Estimates, from a fitted model

# ML-estimated band gap [electronvolts]; ML-estimated formation energy [eV/atom]; ML-estimated dielectric constant
LaCu₀.₃₂Na₀.₀₈Te₂ is 0.79 -1.4 19.8
Ca2ZnO2Br2 is 4.49 -2.5 9.8
niobium dioxide bromide (NbO₂Br) is 2.33 -2.3 19.3
tetragonal Cu₂.₀₅Mn₀.₉₆₀₄Zn₀.₀₁₉₆Sn₀.₉₉Se₄ [I-42m] is 1.21 -0.46 12.2
W₂K₂Se₂O₁₁ is 3.75 -1.8 14.5
CsSnI₀.₉₅Br₂Cl₀.₀₅ is 1.60 -1.3 25.0
Co(InS2)3 is 1.43 -0.69 14.2
Ho₀.₁Tb₀.₉MnSbO is 0.66 -1.9 20.8
Cu₂CsTeSe₆ is 1.32 -0.34 14.0
Mg2B3BrN4 is 5.08 -1.3 6.8
Ag₈Si₀.₉₄Sn₀.₀₆S₆ is 1.55 -0.26 13.7
cubic Ag₁.₉₂K₀.₀₈S [Fm-3m] is 1.26 -0.17 17.3
CoLiTe₂ is 0.20 -0.53 20.1
TiScLi₃I₄O₁₅ is 3.41 -1.6 16.1
Sr2MnFeO5 is 1.80 -2.5 16.3
Zn0.92Cd0.08AgPS4 is 2.75 -0.51 9.3